ML-r2SCAN+rVV10 predicts that non-crystalline Ba0.59Si0.41O1.41 (remark: a learned potential made the glass) has a formation energy per atom (E_form) of -3.19 eV per atom. ML-DFT (r2SCAN) predicts that tetragonal copper(I) perrhenate (CuReO4) [I41cd] has a high-frequency dielectric constant of 4.64. ML-r2SCAN+rVV10 with HSE06 band edges gives TiN(001)/BaF2(111) an n-type barrier height of 1.71 eV. an ML model of the study of adsorption in HSE06+D4 (starting from r2SCAN's structures) gives an orthorhombic AgTe2(011) slab [Pnnm] an adsorption energy ΔE_H calculated with HSE06+D4 of 0.24 eV. ML-r2SCAN with HSE06 band edges gives a substitutional N impurity at the O site (N_O) in tetragonal La2MoO6 [I41/acd] (under the most favorable growth conditions for the defect) (remark: further charges may be stable) a midgap formation energy of 2.14 eV. ML-DFT (r2SCAN) gives the crystalline V3ZrC4/amorphous ZrO2 interface (remark: a learned potential made the glass) a work of adhesion Wad for rigid separation of 1.66 J m-2. ML-r2SCAN+rVV10 with HSE06 band edges gives single-layer BiOCl/Os(0001) (remark: this method failed a lab check) an n-type barrier height of -0.11 eV. ML-r2SCAN+rVV10 predicts that F-43m ZnSe(110) on top of I41/amd YSi2(001) (remark: this method failed a lab check) has a work of separation (WoS) of 0.66 J m-2. ML-r2SCAN with HSE06 band edges gives a TiH2/SiGe(110) Schottky junction (remark: this method failed a lab check) an n-type barrier height of 0.54 eV. ML-r2SCAN+rVV10 predicts that Pb(001) on ZnO(10−10) (wurtzite structure) (remark: this method failed a lab check) has an interfacial cleavage energy of 0.74 J m-2. an ML model of a dielectric-dependent hybrid with spin–orbit coupling predicts that a β-Al1.25In0.25Ga0.5O3/β-Al0.5In0.25Ga1.25O3 heterostructure on a (010) β-Al0.25Ga1.75O3 substrate (remark: this method failed a lab check) has a ΔEv (β-Al1.25In0.25Ga0.5O3 relative to β-Al0.5In0.25Ga1.25O3) of -0.24 eV. ML-r2SCAN with HSE06 band edges predicts that F vacancy in BaSeF6 [P1] (remark: further charges may be stable) has a trap level Et − Ev (0/−) of 3.84 eV. ML-DFT (r2SCAN) predicts that amorphous Si48B45Hf7 oxynitride with 38% N (remark: a learned potential made the glass) has a zero-frequency dielectric constant of 5.55. ML-r2SCAN+rVV10 with HSE06 band edges predicts that Fd-3m C(100) on I-42d CuInS2(110) has a ΔEv (C relative to CuInS2) of -0.13 eV. ML-DFT (r2SCAN) predicts that an isolated Hf solute atom in β-calcium has a dissolution energy from the elemental solute of 1.29 eV. ML-DFT (r2SCAN) predicts that orthorhombic W10Si3B3 [Imm2] has an average linear thermal expansion coefficient at 300 K of 5.6 ×10⁻⁶ K⁻¹. ML-DFT (r2SCAN) gives ZnScGaO4 [R3m] a conduction-band effective mass of 0.37 m_0. ML-r2SCAN+U+rVV10 gives a trigonal Ta2MoO6(0001) slab [P-31m] an ionization potential of 4.33 eV. ML-DD-RSH-CAM gives a substitutional Co impurity at the Ta site (Co_Ta) in orthorhombic scandium tantalate (ScTaO4) [Pnc2] (remark: further charges may be stable) a trap level Et − Ev (0/−) of 1.84 eV. ML-DFT (r2SCAN) predicts that CrRh3Zn2 [P4/mmm] has a predicted energy band gap of 0.00 eV. ML-r2SCAN+rVV10 gives Fd-3m LaRu2(110) on top of Fm-3m BaTe(100) (remark: this method failed a lab check) a work of separation (WoS) of 1.22 J m-2. ML-DFT (r2SCAN) predicts that monoclinic La4Ga2Sn5 [P2/m] has a formation energy from the elements of -0.77 eV per atom. ML-hybrid DFT (HSE06) gives a triclinic Hg3Ga4O9(100) slab [P-1] (from the bulk band edges) an ionization potential of 7.17 eV. ML-r2SCAN+rVV10 with HSE06 band edges predicts that P4/nmm HfSiS(001) deposited on R3m InGaZnO4(11-20) (remark: this method failed a lab check) has an n-type barrier height of 0.55 eV. ML-DFT (r2SCAN) gives monoclinic Sr2Tl2NpS5 [C2/m] a conduction-band effective mass of 7.7 m_0. ML-DFT (r2SCAN) gives amorphous Si54Ta46 oxynitride with 28% N (remark: a learned potential made the glass) a formation energy per atom (ΔEf) of -2.30 eV per atom. ML-r2SCAN+rVV10 predicts that orthorhombic RbCsTe [Pnma] (remark: without LO-TO splitting) has a highest-frequency Γ mode without LO–TO splitting of 109 1/cm. ML-hybrid DFT (HSE06) predicts that TaFe7CuSi6O26 [Pm] has a high-frequency dielectric constant of 3.52. ML-r2SCANh predicts that a neutral Se vacancy in Fe4Co2SiTeSe7 [P63mc] (Se-rich) has a ΔEf of 2.99 eV. ML-r2SCAN+rVV10 gives Pd(001)/B2O3(01−11) (remark: this method failed a lab check) an interfacial cleavage energy of 0.51 J m-2. ML-hybrid DFT (HSE06) predicts that Nb on Zr's site in Ba2ZrTiO6 [P4mm] (remark: further charges may be stable) has a trap level Et − Ev (+/0) of 3.53 eV. ML-r2SCAN+rVV10 predicts that a tetragonal NaGaGeO4(121) slab [I-4] has a γ_surf of 1.25 J m-2.